Q: What does ML-r2SCAN+D3 give for a-Ga11Te89 (remark: a learned potential made the glass)?
A: The per-atom formation energy is 0.0 eV atom⁻¹.

Q: What does ML-r²SCAN give for a-Si0.49La0.42Ti0.09O1.029N0.507 (remark: a learned potential made the glass)?
A: The per-atom formation energy is -2.7 eV atom⁻¹.

Q: What does ML-r²SCAN give for amorphous As55Ta29Mg16 oxide (remark: a learned potential made the glass)?
A: The per-atom formation energy is -2.4 eV atom⁻¹.

Task: estimate the ML-r²SCAN result for amorphous As49Sr31Mg20 oxide (remark: a learned potential made the glass).
Answer: per-atom formation energy -2.5 eV atom⁻¹

Task: estimate the ML-r²SCAN result for amorphous Ge oxynitride with 28% N (remark: a learned potential made the glass).
Answer: per-atom formation energy -1.6 eV atom⁻¹

Q: What does ML-r²SCAN give for a-Si0.55Sr0.45O0.997N0.369 (remark: a learned potential made the glass)?
A: The per-atom formation energy is -2.6 eV atom⁻¹.

Q: What does ML-r²SCAN give for amorphous Sc43Al35La18Si4 oxide (remark: a learned potential made the glass)?
A: The per-atom formation energy is -3.4 eV atom⁻¹.

Task: estimate the ML-r2SCAN+D3 result for amorphous Sb15Si29Te32Se24 (remark: a learned potential made the glass).
Answer: per-atom formation energy -0.1 eV atom⁻¹

Q: What does ML-r²SCAN give for amorphous 53.8Sc2O3–24Al2O3–14.4La2O3–7.7SiO2 (mol%) (remark: a learned potential made the glass)?
A: The per-atom formation energy is -3.5 eV atom⁻¹.

Task: estimate the ML-r²SCAN result for a-Si0.63Y0.37O0.946N0.58 (remark: a learned potential made the glass).
Answer: per-atom formation energy -2.5 eV atom⁻¹

Task: estimate the ML-r²SCAN result for a-Si0.56Y0.36Ti0.08O1.392N0.285 (remark: a learned potential made the glass).
Answer: per-atom formation energy -2.9 eV atom⁻¹

Task: estimate the ML-r²SCAN result for amorphous Si50La24Sc18Mg8 oxide (remark: a learned potential made the glass).
Answer: per-atom formation energy -3.3 eV atom⁻¹

Q: What does ML-r2SCAN+D3 give for a-Ge23Te58Se19 (remark: a learned potential made the glass)?
A: The per-atom formation energy is 0.0 eV atom⁻¹.

Task: estimate the ML-r²SCAN result for amorphous As78Sc22 oxide (remark: a learned potential made the glass).
Answer: per-atom formation energy -2.2 eV atom⁻¹

Q: What does ML-r2SCAN+D3 give for a-Ge13Se70S17 (remark: a learned potential made the glass)?
A: The per-atom formation energy is 0.0 eV atom⁻¹.

Task: estimate the ML-r²SCAN result for a-Si0.46La0.42Ti0.12O1.029N0.507 (remark: a learned potential made the glass).
Answer: per-atom formation energy -2.7 eV atom⁻¹

Q: What does ML-r²SCAN give for amorphous Si49Al42Ta9 oxynitride with 14% N (remark: a learned potential made the glass)?
A: The per-atom formation energy is -2.7 eV atom⁻¹.

Q: What does ML-r²SCAN give for a-Si0.7Al0.3O1.3N0.367 (remark: a learned potential made the glass)?
A: The per-atom formation energy is -2.5 eV atom⁻¹.

Task: estimate the ML-r2SCAN+D3 result for amorphous Ga20As4Te76 (remark: a learned potential made the glass).
Answer: per-atom formation energy -0.1 eV atom⁻¹

Q: What does ML-r2SCAN+D3 give for a-As9S91 (remark: a learned potential made the glass)?
A: The per-atom formation energy is 0.0 eV atom⁻¹.

Q: What does ML-r2SCAN+D3 give for a-Ge18Ga7Te40Se35 (remark: a learned potential made the glass)?
A: The per-atom formation energy is -0.1 eV atom⁻¹.

Q: What does ML-r²SCAN give for amorphous Si44Al42Ti14 oxide (remark: a learned potential made the glass)?
A: The per-atom formation energy is -3.0 eV atom⁻¹.

Q: What does ML-r2SCAN+D3 give for a-Ge21As36Te39Se4 (remark: a learned potential made the glass)?
A: The per-atom formation energy is 0.1 eV atom⁻¹.

Task: estimate the ML-r²SCAN result for a-Al19.3Si16.5Sc3.5O47.3N13.3 (remark: a learned potential made the glass).
Answer: per-atom formation energy -2.6 eV atom⁻¹